Values estimated by a neural network for real and hypothetical materials:

* lithium sulfate (I-42m, No. 121): ML-DFT (r2SCAN) ε(0) 4.4
* BaBi2PSc4 (P2/m, No. 10): ML-r²SCAN+rVV10 G 32 GPa
* Cu8Mo3Te16W (P-4m2, No. 115): ML-r²SCAN+rVV10 predicted E_gap 0.4 eV
* Be2La2O7Si (P-421m, No. 113), (1 0 0)-oriented surface: ML-DFT (r2SCAN) VBM depth below vacuum 5.6 eV
* FeMgO3Sr (P1, No. 1): ML-r²SCAN+U predicted E_gap 2.1 eV
* AlIrMnRh (F-43m, No. 216), (1 1 0)-oriented surface: ML-DFT (r2SCAN) surface energy γ 2.2 J m-2
* CeP24PrRu8 (R32, No. 155): ML-DFT (r2SCAN) G 115 GPa
* amorphous Ga0.15Sb0.15S0.7: ML-r²SCAN+rVV10 (remark: a learned potential made the glass) Young's modulus 23 GPa